Estimated by a model fitted to DFT

crystal	system	functional	remark	charge transition level (+2/+1) below the conduction band minimum [eV]
wurtzite ZnO	Mn_Zn-Mo_Zn pair	ML-predicted HSE06	shallow levels aren't counted	0.76